At the ML-r2SCAN meta-GGA level, an amorphous SiO2/HfO2 stack with an oxide layer whose cations are 50% praseodymium and 50% lithium (remark: a learned potential made the glass; this method failed a lab check; the HfO2 is largely crystalline) shows a gate threshold voltage shift of -0.770 V.
According to ML-HSE06 hybrid DFT, Mg2TiSnSi2O10 (P-1) has an estimated bandgap energy of 4.91 eV.
At the ML-r2SCAN meta-GGA level, amorphous 45.7In2O3-22.9B2O3-21.9Ga2O3-9.5GeO2 (mol%) (remark: a learned potential made the glass) shows a static k value of 12.0.
At the ML model of a dielectric-dependent hybrid with spin–orbit coupling level, β-(Al0.125Ga0.875)2O3/β-Ga2O3, coherently strained to (001)-oriented β-Al0.5In0.5GaO3 (remark: this method failed a lab check) shows a valence-band offset (β-Al0.25Ga1.75O3 minus β-Ga2O3) of 0.01 eV.
According to ML-r2SCAN meta-GGA, V2Sb24O41 (P222) (remark: without LO-TO splitting) has a highest phonon wavenumber at q = 0 (without LO–TO splitting) of 822 1/cm.
According to ML-r²SCAN+rVV10, MoN (10−10) covered by Co (0001) (remark: this method failed a lab check) has a work of separation W_sep of 3.02 J/m^2.
At the ML-PBEsol with spin–orbit coupling level, CsSn5 (P6/mmm) shows a room-temperature resistivity of 31.8 μΩ cm.
At the ML-r²SCAN+rVV10 level, the (01-12) surface of SrI2 (P-3m1) shows a specific surface energy of 0.22 J/m^2.
At the ML model of the study of adsorption in HSE06 (starting from r²SCAN's structures) level, Hf3GaSi(001) surface (Cmmm) shows a hydrogen adsorption energy calculated with the HSE06 hybrid functional of -1.27 eV.
At the ML-r2SCAN meta-GGA level, Ti5GaN3(021) surface (C2/m) shows a specific surface energy of 2.15 J/m^2.
According to ML-r2SCAN meta-GGA, Sr2YCu2InO7 (Ima2) has a mh* of 0.56 m_0.
At the ML-r²SCAN+rVV10 level, amorphous 60.6SiO2-14.3La2O3-25.1ZrO2 (mol%) (remark: a learned potential made the glass) shows a formation energy relative to the pure elements of -3.34 eV per atom.
At the ML model of a learned potential level, amorphous 83.2MgO-8.1Al2O3-8.6SrO (mol%) shows a density of 3.12 g/cc.
At the ML-r²SCAN with HSE06 band edges level, a Ho contact on GaN (0001) (remark: this method failed a lab check; 4f levels left out) shows an electron injection barrier of 1.10 eV.
According to ML-r2SCAN meta-GGA, YInTe (P4/nmm) has a formation energy of -1.02 eV per atom.
At the ML-r2SCAN meta-GGA level, NaUNbO6 (Imma) shows a mh* of 2.43 m_0.
At the ML-r2SCAN meta-GGA level, LaAlN2 (P21/c) shows an incompressibility of 125 GPa.
At the ML-r²SCAN+rVV10 level, CaLaAlO4 (I4mm) shows a mh* of 1.62 m_0.
According to ML-HSE06 hybrid DFT, Li2Cu2Pd2PtRh (P42/mcm) has an estimated bandgap energy of 0.00 eV.
At the ML-r2SCAN meta-GGA level, GaRhGe2(110) surface (Pmc21) shows a ΔE_ads(OOH) at the r²SCAN level of 3.08 eV.
At the ML-r²SCAN+rVV10 level, the Zr (0001)/ML α-In2Se3 (tetrahedral In down) contact shows a work per unit area to rigidly separate the interface of 5.83 J/m^2.
At the ML-r2SCAN meta-GGA level, ordered K1.5Na0.5NbO3F2 (R3m) shows an estimated bandgap energy of 2.99 eV.
At the ML-HSE06 with spin–orbit coupling level, SiSn (Sn fraction 0.0625)/SiGe (Ge fraction 0.8125), coherently strained to (001)-oriented Si0.5Ge0.5 (remark: this method failed a lab check) shows a conduction-band offset (Si0.1875Ge0.8125 minus Si0.9375Sn0.0625) of 0.48 eV.
At the ML-r2SCAN meta-GGA level, Ti3Ag3As2(102) surface (Pmmm) shows a work function Φ of 4.12 eV.